CsK2ZnF5 (P4/mbm)
functional: ML-r²SCAN
lattice contribution to the permittivity ε_latt: 5.3

Y2GeO5 (P2_1/c)
functional: ML-r²SCAN
lattice contribution to the permittivity ε_latt: 9.4

Co2Te2O5 (P-1)
functional: ML-r2SCAN+U and HSE06
lattice contribution to the permittivity ε_latt: 5.8

BaMg2CrN4 (Pmn21)
functional: ML-r²SCAN
lattice contribution to the permittivity ε_latt: 7.9

NaMnSe2O8 (Pmm2)
functional: ML-r2SCAN+U and HSE06
lattice contribution to the permittivity ε_latt: 4.59

ordered BeTe0.5Se0.5 (C2/c)
functional: ML-r2SCAN and HSE06
lattice contribution to the permittivity ε_latt: 1.70

La3AlCrS7 (P63)
functional: ML-r2SCAN and r2SCAN+rVV10
lattice contribution to the permittivity ε_latt: 10.4

HfF4 (C2/c)
functional: ML-r²SCAN
lattice contribution to the permittivity ε_latt: 8.0